intermetallic Na8ZrAu3 (R-3m); ML-r2SCAN+rVV10; negative ratio of transverse to axial strain 0.333